Surrogate-model predictions

compound	space group	case	method	remark	result
4H-SiC	-	nearest-neighbour pair of Ti on the Si sublattice and F substituting for Si	ML-HSE06	-	fixed-charge binding energy (q = -1) 1.08 eV
zinc-blende GaAs	-	Li at a site normally held by Ga immediately neighbouring F at a site normally held by As	ML-estimated HSE06	-	binding energy for all-neutral constituents 3.48 eV
alpha-Al2O3	-	first-neighbour pair formed by Be on the Al sublattice and the Ag_Al substitutional defect	ML-estimated HSE06	shallow levels aren't counted	transition level above valence band (+2/+1) 0.2 eV
Y2O3	Ia-3	Sr on the Y site paired with a Y vacancy with charge -4, bixbyite	estimated r2SCAN	-	migration barrier 2.65 eV
fluorite CeO2	-	vacancy of Ce next to interstitial C	estimated HSE06	-	energy released by the reaction v_Ce(-1) + C_i(+4) → v_Ce–C_i(+3) 3.24 eV
beta-Si3N4	P63/m	single C interstitial and Na substituting for Si side by side	estimated HSE06	-	energy lowering upon pairing, Na_Si(-2) + C_i(+1) → Na_Si–C_i(-1) 3.26 eV
h-BN	-	complex of a Be atom occupying a B site and Cd substituting for B	estimated HSE06	-	pair binding energy (Be_B(-1) + Cd_B(0) → Be_B–Cd_B(-1)) 0.54 eV
bulk 2H-WSe2	-	P on Se's site next to Sr on W's site	ML-HSE06	shallow levels aren't counted	position of the -1/-2 level above the VBM 1.15 eV
zinc-blende ZnS	F-43m	F_S-H_i complex	ML-estimated HSE06	shallow levels aren't counted	+2/0 charge-state transition energy above the VBM 1.39 eV
α-quartz GeO2	-	Mn on Ge's site next to a vacancy of Ge	ML-estimated HSE06	-	pair binding energy (Mn_Ge(0) + v_Ge(0) → Mn_Ge–v_Ge(0)) 1.57 eV
m-HfO2	-	Mg substituting for Hf paired with the Na_i defect at nearest-neighbour distance	ML-predicted HSE06	-	defect-pair binding energy for Mg_Hf(0) + Na_i(+1) → Mg_Hf–Na_i(+1) 0.57 eV
wurtzite BeO	-	nearest-neighbor pair of a missing Be atom and substitutional Y on the Be sublattice	ML-predicted HSE06	-	association energy for Y_Be(+1) + v_Be(0) → Y_Be–v_Be(+1) 1.58 eV
hafnon, HfSiO4	-	single C atom replacing O as a nearest neighbour of an interstitial Na atom	ML-HSE06	shallow levels aren't counted	transition level above valence band (+1/0) 2.99 eV
zinc-blende InP	-	substitutional Ga on the In sublattice next to an extra, interstitial H atom	ML-estimated HSE06	shallow levels aren't counted	(+1/-1) level measured from the valence band maximum 1.33 eV
C	Fd-3m	one Mn atom in an interstitial position and P on the C sublattice on neighbouring sites	ML-HSE06	shallow levels aren't counted	+3/+2 level relative to the VBM 0.85 eV
orthorhombic Si2N2O	-	Cu on Si's site next to interstitial O	ML-estimated HSE06	-	binding energy when E_F lies at the valence band's top 1.29 eV
molybdenite (MoS2)	P63/mmc	complex of a Li interstitial and a Mn interstitial	ML-predicted HSE06	shallow levels aren't counted	+3/+2 thermodynamic level (from VBM) 0.39 eV
bulk 2H-WS2	-	Si on W's site next to interstitial Co	estimated HSE06	-	binding energy for all-neutral constituents 1.72 eV
wurtzite GaN	P63mc	Ni atom at an interstitial site beside Cl in place of one N atom	surrogate HSE06	-	binding energy of the +3 complex -1.17 eV
diamond cubic Si	Fd-3m	single Sn atom replacing Si next to Ba substituting for Si	ML-estimated HSE06	shallow levels aren't counted	transition level for 0/-1 relative to the VBM 1.08 eV
bixbyite In2O3	-	V_In defect in the first coordination shell of Be on the In sublattice	estimated HSE06	shallow levels aren't counted	ε(+2/+1) − E_V 0.58 eV
SnO	P4/nmm	Br migration by the interstitial mechanism, tetragonal, charge -1	ML-predicted r2SCAN	-	rate-limiting migration barrier 0.27 eV
CaF2	Fm-3m	S migration by the interstitial mechanism, fluorite-type, charge +2	ML-predicted r2SCAN	-	rate-limiting migration barrier 1.3 eV
alpha-quartz SiO2	-	complex of Al on the Si site and Sr in place of one Si atom	ML-predicted HSE06	-	neutral binding energy 1.96 eV
CuAu-I ordered InGaAs2	P-4m2	nearest-neighbor pair of interstitial nitrogen and lanthanum replacing an indium atom, an ordered alloy	ML-estimated HSE06	-	energy gain upon La_In(0) + N_i(+1) → La_In–N_i(+1) 0.36 eV
InGaZnO4	P2/m	substitutional B on the In sublattice paired with Y replacing a Zn atom, an ordered alloy	surrogate HSE06	-	reaction energy gain for B_In(+1) + Y_Zn(+1) → B_In–Y_Zn(+2) 0.16 eV
Y3Al5O12	Ia-3d	-1 state of diffusing Sb interstitials, garnet	estimated r2SCAN	-	activation energy for migration 0.7 eV
wurtzite AlN	-	Te on N's site next to interstitial N	ML-HSE06	-	binding energy (positive if they attract) (Te_N(+1) + N_i(-1) → Te_N–N_i(0)) 1.24 eV
tetragonal SrTiO3	-	N in place of one O atom beside In substituting for Ti	surrogate HSE06	-	complex binding energy, In_Ti(-1) + N_O(+4) → In_Ti–N_O(+3) 0.21 eV
anatase (TiO2)	-	complex of boron in place of one titanium atom and fluorine on the oxygen site	surrogate HSE06	-	binding energy of the complex formed via B_Ti(0) + F_O(+1) → B_Ti–F_O(+1) 0.32 eV
zinc-blende GaP	-	first-neighbour pair formed by an extra F atom between lattice sites and Be on the Ga sublattice	ML-HSE06	-	complex binding energy with E_F at the conduction band's bottom -0.34 eV
rhombohedral LaAlO3	-	complex of an extra H atom between lattice sites and substitutional Y on the Al site at nearest-neighbour separation	estimated HSE06	-	reaction energy gain for Y_Al(0) + H_i(-1) → Y_Al–H_i(-1) 0.37 eV